Estimates for ideal, clean interfaces

surrogate r2SCAN+rVV10 predicts that an orthorhombic Hf3AlN(001)/monoclinic NiPS3(001) stack (remark: this method failed a lab check: work of separation) has a W_sep of 2.64 J m⁻².
surrogate r2SCAN+rVV10 gives a cubic Co2MnSi(111)/hexagonal Cd(0001) stack a W_sep of 2.38 J m⁻².
surrogate r2SCAN+rVV10 predicts that P63/mmc C(0001) on I-42m Cu2ZnGeS4(110) (remark: this method failed a lab check: work of separation) has a W_sep of 0.24 J m⁻².
surrogate r2SCAN+rVV10 gives a rhombohedral Sr2NBr(10-14)/zircon-type CaCrO4(100) stack a W_sep of 0.68 J m⁻².